ML-DFT (r2SCAN) predicts that the (110) surface of CrRu₂Zn (P4/mmm, No. 123) has a workfunction of 4.64 eV.

ML-r²SCAN with hybrid band edges predicts that the a-Al₀.₅P₀.₅O₁.₄₅N₀.₃₆–GaP interface (remark: a learned potential made the glass; this method failed a lab check) has a conduction band offset ΔEc (positive if lower in GaP) of 2.93 eV.

ML-HSE06+SOC gives Hg0.3125Zn0.6875Se/In0.875Ga0.125As on InAs0.25P0.75(001) (remark: this method failed a lab check) a conduction band offset ΔEc (positive if lower in Hg₀.₃₁₂₅Zn₀.₆₈₇₅Se) of -0.21 eV.

ML-r²SCAN+rVV10 with HSE06 band edges predicts that rhombohedral Ba₃As₂O₈ (011̄2) grown on cubic Si (100) has a valence band offset ΔEv (positive if lower in Si) of -3.96 eV.

ML-DFT (r2SCAN) gives CuMg₂MnPd₄ (P4/mmm, No. 123) a ΔEf of -0.56 eV/atom.

ML-DFT (r2SCAN) gives BaO₁₃S₄ (C2/c, No. 15) (temperature: 300 K) a phonon thermal conductivity of the isotopically pure crystal of 0.77 W/(m K).

ML-hybrid DFT (HSE06) gives the (201̄) surface of Be₁₅CuO₁₆ (Cm, No. 8) (from the bulk band edges) an E_vac − E_VBM of 7.61 eV.

ML-hybrid DFT (HSE06) predicts that the (11̄1) surface of CuF₆Ru (P1̄, No. 2) (from the bulk band edges) has an E_vac − E_VBM of 8.48 eV.

ML-DFT (r2SCAN) predicts that a-HfO₂ with a crystalline TiV metal gate (remark: a learned potential made the glass) has an unrelaxed work of separation of 4.24 J m-2.

ML-r²SCAN+rVV10 predicts that trigonal La₂O₃ (0001) on top of cubic TiN (100) (remark: this method failed a lab check) has an ideal work of separation of 1.23 J m-2.

ML-hybrid DFT (HSE06) predicts that NbMnRuSn (F-43m) has an estimated Eg of 0.00 eV.

ML-r²SCAN+rVV10 predicts that an Y (0001)/ZrO₂ (110) (polar orthorhombic hafnia structure) stack (remark: this method failed a lab check) has an ideal work of separation of 2.26 J m-2.

ML-DFT (r2SCAN) gives amorphous Al45Ge41Y14 oxynitride with 30% N (remark: a learned potential made the glass) a formation energy per atom of -2.23 eV/atom.

ML-DFT (r2SCAN) predicts that amorphous Te69La31 oxide (remark: a learned potential made the glass) has a low-frequency dielectric constant of 18.1.

ML-DFT (r2SCAN) gives amorphous C77La16P7 (remark: a learned potential made the glass) a formation energy per atom of -0.21 eV/atom.

ML-r²SCAN+rVV10 with HSE06 band edges gives monolayer GeS on ZrSiS (remark: this method failed a lab check) a φBn of 1.60 eV.